A fitted model's guesses for known or invented materials

With ML-r²SCAN, we obtain for intermetallic Yb2Au2Al3 (C2/m) an elastic constant (C11) of 128 GPa.